# ML estimates

compound, symmetry, functional, ε_ion
Ca2CB2O7, No. 113, ML-r2SCAN, 5.3